Compound & Space group & System & Theory & Remark & Result \\
\hline
amorphous Ga$_{35}$S$_{65}$ & - & - & ML-hybrid DFT (HSE06) & a learned potential made the glass & estimated bandgap without tail states 2.89 eV \\
CaCuNi$_2$O$_4$ & No. 7 & - & ML-DFT (r2SCAN) & - & B$_0$ 148 GPa \\
amorphous ZrO$_2$ with a PtSc overlayer, with 4.5 interfacial O atoms per nm² & - & - & ML-DFT (r2SCAN) & a learned potential made the glass; this method failed a lab check & effective metal work function 3.75 eV \\
Tl$_2$PbI$_4$ & No. 136 & - & ML-hybrid DFT (HSE06) & - & estimated band gap 2.63 eV \\
LaMgIn & No. 164 & - & ML-DFT (r2SCAN) & - & shear modulus G 33.3 GPa \\
amorphous Co$_{55}$Ni$_{34}$W$_{11}$ & - & - & ML-DFT (r2SCAN) & a learned potential made the glass & mass per unit volume 10.63 g/cm³ \\
amorphous Ta53Zr26Ti21 oxide & - & - & ML-r²SCAN with HSE06's shift & a learned potential made the glass; this method failed a lab check & estimated optical band gap E$_g$ from the Tauc plot 4.43 eV \\
Ga$_4$Si$_{33}$C$_{36}$ & No. 156 & - & ML-DFT (r2SCAN) & - & r2SCAN high-frequency relative permittivity 6.75 \\
corundum-type Al$_2$O$_3$(0001) with a Mg(0001) overlayer & - & - & ML-r²SCAN+rVV10 with HSE06 band edges & - & barrier height Φ$_{Bn}$ 3.81 eV \\
RuSi(110) on a La$_2$Si$_2$O$_7$(011) substrate & - & - & ML-r²SCAN+rVV10 & this method failed a lab check & ideal work of separation (W$_{sep}$) 1.04 J m⁻² \\
Sr$_3$SnPo$_2$O$_2$ & No. 36 & O diffusion via vacancies, ion charge: 1, path: the easiest & ML-r²SCAN on a learned potential's paths & - & migration barrier 0.94 eV \\
amorphous 75TiO$_2$-25Y$_2$O$_3$ (mol%) & - & - & ML-DFT (r2SCAN) & a learned potential made the glass & static dielectric constant ε$_0$ 25.0 \\
Hf6Cu7Zn16 & Fm-3m & (331) surface & ML-r²SCAN+rVV10 & - & specific surface energy 2.00 J m⁻² \\
LaFeAg2TeO7 & Cc & La migration by the vacancy mechanism, charge: 3, path: the easiest & ML-HSE06 on a learned potential's paths & - & migration barrier 2.28 eV \\
InGa$_2$P$_3$ & No. 9 & (010) slab & ML-DFT (r2SCAN) & - & specific surface energy 0.80 J m⁻² \\
ordered In$_{0.5}$Ga$_{0.5}$P & No. 122 & substitutional Mg on the Ga site & ML-hybrid DFT (HSE06) & further charges may be stable & acceptor ionization energy (0/−1) 0.03 eV \\
In$_5$As$_3$S$_3$ & No. 25 & - & ML-HSEsol & - & ε(0) 11.6 \\
amorphous Ge9Si4S87 & - & - & ML-r²SCAN+D3 & a learned potential made the glass & formation energy per atom -0.11 eV per atom \\
VPd5Cu4 & Pmma & (011) surface & ML-DFT (r2SCAN) & - & work function Φ 4.68 eV \\
interface between NbPtSi and Si(001) & - & - & ML-DFT (r2SCAN) & - & interface energy 1.13 J m⁻² \\
BiOI(001) on a ZnTe(100) substrate & - & - & ML-r²SCAN+rVV10 with HSE06 band edges & - & VBO (BiOI − ZnTe) -2.19 eV \\
PbTe$_2$ & No. 5 & (20$\bar{3}$) slab & an ML model of the study of adsorption in HSE06+D4 (starting from r²SCAN+rVV10's structures) & - & energy of adsorption of CO from the D4-corrected HSE06 hybrid functional -0.16 eV \\
Os(0001) on TiO2-ended SrTiO3(001) (cubic perovskite structure) & - & - & ML-r²SCAN+rVV10 & this method failed a lab check & separation work 1.76 J m⁻² \\
CuZn(110) on ThO2(110) (fluorite structure) & - & - & ML-r²SCAN+rVV10 with HSE06 band edges & - & barrier height Φ$_{Bn}$ 3.17 eV \\